# Predictions of a model fitted to DFT for materials that may not exist (not simulated directly)

We ran ML-DFT (r2SCAN) on Ba2BN2H (Pnma) (temperature: 300 K) and found that its phonon thermal conductivity of the isotopically pure crystal is 1.9 W/(m K).
When Nd5V2O12 (neodymium vanadium oxide) (C2/m) is calculated with ML-hybrid DFT (HSE06) (remark: 4f levels left out), the estimated band gap is 2.4 eV.
We ran ML-r2SCAN+U on Al6VNiO12 (P2/m) (remark: without LO-TO splitting) and found that its highest Γ-point phonon frequency is 874 cm^-1.
We ran ML-DFT (r2SCAN) on Ta6VPd (I4/mmm) and found that its ħω_p is 4.1 eV.
When AlTa4Te4Se4 (F-43m) is calculated with ML-r2SCAN+rVV10, from the Fermi surface, the average plasma frequency ωp is 0.9 eV.
When Ac3GaO6 (actinium gallium oxide) (P2_1/c) is calculated with ML-DFT (r2SCAN), the high-frequency dielectric constant ε∞ (r2SCAN) is 4.2.
We ran ML-DFT (r2SCAN) on La2BiGaO6 (lanthanum bismuth gallium oxide) (P2_1/c) (remark: without LO-TO splitting) and found that its highest Γ-point phonon frequency is 593 cm^-1.
When KTlIn2Hg2F12 (P2/m) is calculated with ML-r2SCAN+rVV10, the effective mass of electrons is 1.1 m₀.